| formula | space group | system | functional | remark | result |
|---|---|---|---|---|---|
| trigonal calcium carbonate | P321 | - | ML-r²SCAN | - | heat of formation -2.41 eV/atom |
| Zr5Te6 | P63/mmc | (10-10) surface | an ML model of the study of adsorption in HSE06+D4 (starting from r²SCAN's structures) | - | energy of adsorption of NH$_{3}$ from the D4-corrected HSE06 hybrid functional -1.55 eV |
| orthorhombic Ga$_{6}$HfO$_{11}$ | Cmcm | substitutional P on the O site | ML-HSE06 | further charges may be stable | (0/+1) CTL above the VBM 2.92 eV |
| tetragonal Pt$_{2}$BaS$_{3}$ | P4$_{1}$2$_{1}$2 | substitutional N on the S site, defect formation energy minimized over growth conditions | ML-r²SCAN with HSE06 band edges | further charges may be stable | defect formation energy at mid-gap 2.60 eV |
| melt-quenched amorphous HfFeSbS (atomic ratio Hf:Fe:Sb:S = 79:8:8:5) | - | - | ML-r²SCAN+rVV10 | a learned potential made the glass | elastic modulus (E) 97 GPa |
| 2L-TaMoS$_{4}$ | - | - | ML-r²SCAN+rVV10 | this method failed a lab check | separation energy per unit area 0.376 J/m^2 |
| orthorhombic Y$_{5}$GeS$_{5}$O$_{4}$ | Imm2 | - | ML-HSE06+D3 | - | heat of formation -2.71 eV/atom |
| monoclinic GaSi$_{31}$O$_{64}$(3 0 $\bar{1}$) surface | C2 | - | ML-r²SCAN | - | E$_{surf}$ 1.34 J/m^2 |
| triclinic Hg$_{2}$P$_{2}$O$_{7}$·2H$_{2}$O | P$\bar{1}$ | substitutional C on the O site | ML-r²SCAN with HSE06 band edges | further charges may be stable | (0/+1) CTL above the VBM 1.97 eV |
| melt-quenched amorphous In–Hf–Sn–O (21.4 at.% In, 12.2 at.% Hf, 3.3 at.% Sn and 63.1 at.% O) | - | - | ML-r²SCAN+rVV10 | a learned potential made the glass | density (d) 7.73 g/cm^3 |
| MgZnIn3 | P4/mbm | - | ML-r²SCAN | - | plasma energy ħω_p 7.74 eV |
| Pt3Sn(111) on MgGa2O4(001) (spinel structure) | - | - | ML-r²SCAN+rVV10 | this method failed a lab check | interface separation energy 0.86 J/m^2 |